# A fitted model's guesses for real and hypothetical materials (not calculations)

[ML-r²SCAN] K4Ca14S2O39 (P42/m): ε∞ = 3.0
[ML-r²SCAN] Sc6WBi2 (P-62m), neutral Sc monovacancy, Sc-rich: defect formation enthalpy ΔHf = 1.7 eV
[ML-r2SCAN, quasi-harmonic to first order] CaTiO3 (Pbcm): r²SCAN orientation-averaged coefficient of linear thermal expansion at 300 K = 11 ppm/K
[ML-PBEsol] KFrY3Te6 (C2): predicted energy band gap = 0.0 eV
[ML-HSE06] gamma-orthorhombic B, H at an interstitial site (remark: further charges may be stable): charge-state transition level (+1/0) referenced to the VBM = 2.2 eV
[ML-HSE06+SOC] In0.375Ga0.625As0.9375Sb0.0625/GaSb interface, pseudomorphic on InP(110) (remark: this method failed a lab check): ΔEv (In0.375Ga0.625As0.9375Sb0.0625 relative to GaSb) = -0.8 eV
[ML-r²SCAN] Ta4MnPt5(110) surface (P4/mmm): specific surface energy = 2.4 J/m2
[ML-RPBE] Ti2GeN(210) surface (Pm-3): Ead of H using RPBE = -0.1 eV
[ML-r²SCAN] melt-quenched amorphous Pb0.39Ge0.38Te0.23O1.61 (remark: a learned potential made the glass): total dielectric constant (electronic + ionic) = 16
[ML-r2SCAN+rVV10 with HSE06 band edges] Zr2InN (10-10)/ilmenite-type CaSnO3 (01-12) stack (remark: this method failed a lab check): n-type Schottky barrier height = 0.6 eV
[ML-r²SCAN] Li6(BiO6)(O2) (R-3), (0001) surface: specific surface energy = 0.4 J/m2
[ML-r2SCAN+rVV10] Sr2Sn2As2PdO10 (Cmmm): electron effective mass = 0.8 m_0